Surrogate-model predictions.

crystal  space group  theory  imaginary part of the interband dielectric function at 1.25 eV
La2Ga4Pd5  Fmmm  ML-r2SCAN meta-GGA  22.4
monoclinic BaLaPt<sub>4</sub>Ge<sub>4</sub>  C2/m, no. 12  ML-r2SCAN meta-GGA  22.8
tetragonal MnNi<sub>2</sub>PdN  P4/mmm, no. 123  ML-r2SCAN meta-GGA  22.3
monoclinic LiAu<sub>3</sub>Ga  P2<sub>1</sub>/m, no. 11  ML-r2SCAN meta-GGA  33.4
monoclinic YNbC<sub>3</sub>  P2<sub>1</sub>/m, no. 11  ML-r2SCAN meta-GGA  18.9
Ca12Zn6Pb  Im-3  ML-r2SCAN meta-GGA  23.6
orthorhombic NbMgNi<sub>2</sub>Pb<sub>4</sub>  Amm2, no. 38  ML-r2SCAN meta-GGA  34.5
La2Co3CuSe12  R3  ML-r2SCAN meta-GGA  7.5
tetragonal Hf<sub>21</sub>Ti<sub>2</sub>In<sub>6</sub>O<sub>3</sub>  P4/mmm, no. 123  ML-r2SCAN meta-GGA  31.7
cubic PrV<sub>2</sub>In<sub>20</sub>  Fd-3m, no. 227  ML-r2SCAN meta-GGA  62
hexagonal Au<sub>2</sub>Sn<sub>3</sub>  P6<sub>3</sub>/mmc, no. 194  ML-r2SCAN meta-GGA  45.4
orthorhombic HfCa<sub>2</sub>O  Cmcm, no. 63  ML-r2SCAN meta-GGA  14.8
rhombohedral Cu<sub>7</sub>O<sub>4</sub>  R-3m, no. 166  ML-r2SCAN meta-GGA  2.23
Y2BaS  R-3m  ML-r2SCAN+rVV10  17.7
orthorhombic BaMg<sub>6</sub>In<sub>6</sub>  Immm, no. 71  ML-r2SCAN meta-GGA  47.7
HRhAl2  P4/mmm  ML-r2SCAN meta-GGA  10.1
trigonal Ca<sub>12</sub>ZnRh<sub>16</sub>Au<sub>7</sub>  P3m1, no. 156  ML-r2SCAN meta-GGA  32.1
tetragonal Pd<sub>2</sub>In<sub>2</sub>Bi  P4/mbm, no. 127  ML-r2SCAN meta-GGA  42.5
orthorhombic ScH<sub>5</sub>Pt<sub>6</sub>  Immm, no. 71  ML-r2SCAN meta-GGA  27.3
monoclinic CaLa<sub>8</sub>Ge<sub>4</sub>Pd<sub>2</sub>Au  P2<sub>1</sub>/c, no. 14  ML-r2SCAN meta-GGA  24.2
PdPtAu10  P-62m  ML-r2SCAN meta-GGA  12.1
orthorhombic AuSnTe  Pca2<sub>1</sub>, no. 29  ML-r2SCAN meta-GGA  26.9
rhombohedral La<sub>3</sub>Co<sub>7</sub>Pd<sub>2</sub>  R-3m, no. 166  ML-r2SCAN meta-GGA  35.5
cubic NbPdCu<sub>4</sub>  F-43m, no. 216  ML-r2SCAN meta-GGA  35.2